Machine-learning estimates, not calculations

With ML-r2SCAN+rVV10, we obtain for Pnma Ir₂Si (100)/Fm3̄m Rb₂Te (110) (remark: this method failed a lab check: work of separation) a work of separation of 0.99 J/m^2.
Calculations on Pm3̄m LaZn (111)/P6/mmm TaB₂ (0001) with ML-r2SCAN+rVV10 yield a work of separation of 3.5 J/m^2.
With ML-r2SCAN+rVV10, we obtain for P4/mcc TaTe₄ (100)/I4/mcm Zr₂Si (001) a work of separation of 2.93 J/m^2.
Calculations on Pnma TiSi(110) on Fm-3m DyH2(110) with ML-r2SCAN+rVV10 yield a work of separation of 2.05 J/m^2.
Calculations on Fm3̄m Pt (111)/I4/mmm NbPd₃ (112) with ML-r2SCAN+rVV10 yield a work of separation of 4.88 J/m^2.
With ML-r2SCAN+rVV10, we obtain for Fd-3m ZrW2(110) on Pnma LaGaO3(100) (remark: this method failed a lab check: work of separation) a work of separation of 3.03 J/m^2.
With ML-r2SCAN+rVV10, we obtain for Fm3̄m Th (110)/Fm3̄m ScB₁₂ (110) a work of separation of 4.12 J/m^2.
With ML-r2SCAN+rVV10, we obtain for Im-3m Fe(110) on Fm-3m Co2MnAl(111) a work of separation of 5.01 J/m^2.
With ML-r2SCAN+rVV10, we obtain for P3̄m1 Ta₂C (0001)/Fm3̄m NiO (100) (remark: this method failed a lab check: work of separation) a work of separation of 1.51 J/m^2.
Calculations on P6₃mc MoN (101̄0)/C2/m Sr₂Ru₃O₁₀ (101̄) with ML-r2SCAN+rVV10 yield a work of separation of 3.59 J/m^2.
Calculations on Pm3̄m YbPd (111)/P6/mmm NbB₂ (0001) with ML-r2SCAN+rVV10 yield a work of separation of 3.74 J/m^2.
Calculations on Pnma PtSi (100)/P6₃/mmc Cd (0001) with ML-r2SCAN+rVV10 yield a work of separation of 1.79 J/m^2.
With ML-r2SCAN+rVV10, we obtain for Fd-3m Bi2Ru2O7(111) on P21/m Pt6Si5(001) a work of separation of 2.97 J/m^2.
Calculations on Fm3̄m SrS (100)/R3̄m KNdTe₂ (101̄1) with ML-r2SCAN+rVV10 yield a work of separation of 0.32 J/m^2.
Calculations on F4̄3m HfPdSn (110)/Pnma Sb₂S₃ (100) with ML-r2SCAN+rVV10 yield a work of separation of 1.72 J/m^2.
With ML-r2SCAN+rVV10, we obtain for Pm3̄m BaSnO₃ (110)/Cc Cu₂SiS₃ (010) a work of separation of 1.78 J/m^2.
Calculations on P3̄m1 CaMg₂As₂ (101̄1)/Immm CsS (010) with ML-r2SCAN+rVV10 yield a work of separation of 0.38 J/m^2.
Calculations on P4/nmm PrOBr (001)/Pnma BaCl₂ (100) with ML-r2SCAN+rVV10 yield a work of separation of 0.3 J/m^2.
Calculations on R3̄m PtTe (0001)/R3̄m NiCl₂ (0001) with ML-r2SCAN+rVV10 (remark: this method failed a lab check: work of separation) yield a work of separation of 0.26 J/m^2.
With ML-r2SCAN+rVV10, we obtain for the interface between Be (0001) and MgO (001) (rock salt structure) (remark: this method failed a lab check: a work of adhesion's change between two substrates) a work of separation of 0.66 J/m^2.
Calculations on the interface between Sc (0001) and W-terminated WC (0001) (tungsten carbide structure) with ML-r2SCAN+rVV10 (remark: this method has passed no lab check, and failed one on pairs that react) yield a work of separation of 4.1 J/m^2.
With ML-r2SCAN+rVV10, we obtain for P6₃/mmc Co (0001)/Fm3̄m Pd (111) a work of separation of 3.87 J/m^2.
With ML-r2SCAN+rVV10, we obtain for Fm3̄m ScSb (100)/P6₃/mmc PdTe (101̄0) a work of separation of 0.69 J/m^2.
With ML-r2SCAN+rVV10, we obtain for I41/amd YVO4(100) on R-3m GeSb2Te4(0001) a work of separation of 0.31 J/m^2.
With ML-r2SCAN+rVV10, we obtain for Pm3̄m YZn (100)/P2₁/c ZnAs₂ (100) (remark: this method failed a lab check: work of separation) a work of separation of 2.33 J/m^2.
With ML-r2SCAN+rVV10, we obtain for Fm3̄m Pb (111)/P3̄1c Ti₃O (0001) a work of separation of 2.48 J/m^2.
With ML-r2SCAN+rVV10, we obtain for P4/mmm MnGa (001)/Cmc2₁ ZrGeTe₄ (010) (remark: this method failed a lab check: work of separation) a work of separation of 1.47 J/m^2.
With ML-r2SCAN+rVV10, we obtain for P-3m1 Co2AlSi2(11-20) on I4/mcm Hf2Si(001) a work of separation of 3.99 J/m^2.
Calculations on P6/mmm YGa₂ (112̄0)/Fm3̄m NaBr (110) with ML-r2SCAN+rVV10 (remark: this method failed a lab check: work of separation) yield a work of separation of 0.5 J/m^2.
Calculations on P4₂/n Nb₃Si (110)/P6₃/mmc Ti (0001) with ML-r2SCAN+rVV10 yield a work of separation of 4.42 J/m^2.
With ML-r2SCAN+rVV10, we obtain for R3̄m PtTe (0001)/Fd3̄m MgCu₂ (110) a work of separation of 1.62 J/m^2.
With ML-r2SCAN+rVV10, we obtain for Fm-3m Ag(111) on P-31m CaSb2O6(11-20) (remark: this method failed a lab check: work of separation) a work of separation of 1.09 J/m^2.